1. MoBa2O5 in R3m: ML-r2SCAN meta-GGA estimated band gap 2.88 eV
2. Pt5MgSb in P4/mmm: ML-r2SCAN meta-GGA estimated band gap 0.00 eV
3. Cs3CrGa3S8 in I-42m: ML-r2SCAN meta-GGA estimated band gap 0.76 eV
4. Hf4U3P8 in R-3m: ML-r2SCAN meta-GGA estimated band gap 0.00 eV